Estimates, from a fitted model

Right, the ML-estimated c-axis lattice constant of Zr0.25Hf0.75RuP [P-62m] is 4.837 Å.